P212121 BaGeO3(001) on I-42d AgAlS2(110) | ML-r²SCAN+rVV10 (remark: this method failed a lab check) | work of separation: 0.88 J/m²
P2_12_12_1 BaGeO3 (001) covered by Pnma SnSe (100) | ML-r²SCAN+rVV10 (remark: this method failed a lab check) | work of separation: 0.47 J/m²
P-3m1 Li2CeN2(0001) on R-3 NaBiO3(0001) | ML-r²SCAN+rVV10 (remark: this method failed a lab check) | work of separation: 1.50 J/m²
R-3m B6O(0001) on Pnma BaBr2(100), fit 2 | ML-r²SCAN+rVV10 (remark: this method failed a lab check) | work of separation: 0.90 J/m²
F-43m BeSe (110) covered by Im-3m Li (111), fit 2 | ML-r²SCAN+rVV10 (remark: this method failed a lab check) | work of separation: 0.85 J/m²
F-43m TaNiSb (110) covered by Pm-3m TiRu (110) | ML-r²SCAN+rVV10 (remark: this method failed a lab check) | work of separation: 4.23 J/m²
Pm-3m SrTiO3 (100) covered by P4/nmm LaOBr (001) | ML-r²SCAN+rVV10 (remark: this method failed a lab check) | work of separation: 0.44 J/m²
Pmc2_1 AlInN2 (100) [wurtzite (11-20)] covered by Cmc2_1 WP2 (111) | ML-r²SCAN+rVV10 (remark: this method failed a lab check) | work of separation: 2.31 J/m²
Cmcm Ta3N5(001) on R3m KBrO3(11-20) | ML-r²SCAN+rVV10 (remark: this method failed a lab check) | work of separation: 0.98 J/m²
F-43m SiC (110) covered by I-4 Cu2ZnSnSe4 (100) | ML-r²SCAN+rVV10 (remark: this method failed a lab check) | work of separation: 1.61 J/m²
Fm-3m LaN(100) on Pnma Ca3SiO(001) | ML-r²SCAN+rVV10 (remark: this method failed a lab check) | work of separation: 0.85 J/m²
Fm-3m NaF (100) covered by Fm-3m Yb (100) | ML-r²SCAN+rVV10 (remark: this method failed a lab check) | work of separation: 0.39 J/m²
Fm-3m LaBi(100) on Pnma Sr2Sn(100) | ML-r²SCAN+rVV10 (remark: this method failed a lab check) | work of separation: 0.78 J/m²
P-6m2 WC(10-10) on Fm-3m Fe3Al(100) | ML-r²SCAN+rVV10 (remark: this method failed a lab check) | work of separation: 5.30 J/m²
P6/mmm AlB2 (0001) covered by R-3m LaCuO2 (01-12) | ML-r²SCAN+rVV10 (remark: this method failed a lab check) | work of separation: 1.49 J/m²
R3m BaTiO3 (11-20) covered by Pm-3n Mo3Ge (100) | ML-r²SCAN+rVV10 (remark: this method failed a lab check) | work of separation: 1.82 J/m²
P-6m2 WC (10-10) covered by P-3m1 Ta2C (0001) | ML-r²SCAN+rVV10 (remark: this method failed a lab check) | work of separation: 6.46 J/m²
Fd-3m YPt2 (110) covered by Pnma BaCl2 (100) | ML-r²SCAN+rVV10 (remark: this method failed a lab check) | work of separation: 1.07 J/m²
R-3m KYS2 (10-14) covered by P-6m2 WC (10-10) | ML-r²SCAN+rVV10 (remark: this method failed a lab check) | work of separation: 0.93 J/m²
Fm-3m Cs2PbCl6 (100) covered by C222_1 Y3TaO7 (010) | ML-r²SCAN+rVV10 (remark: this method failed a lab check) | work of separation: 0.52 J/m²
Fm-3m PtIn2 (111) covered by R-3c CaCO3 (10-14) | ML-r²SCAN+rVV10 (remark: this method failed a lab check) | work of separation: 0.59 J/m²
Fm-3m Pt(111) on Ia-3 La2O3(110) | ML-r²SCAN+rVV10 (remark: this method failed a lab check) | work of separation: 1.44 J/m²
P2_1/c Co2Al9 (001) covered by Pm-3m ScPd3 (100) | ML-r²SCAN+rVV10 (remark: this method failed a lab check) | work of separation: 4.44 J/m²
C2 BaTi2O5 (10-1) covered by Pn-3m Ag2O (110) | ML-r²SCAN+rVV10 (remark: this method failed a lab check) | work of separation: 1.35 J/m²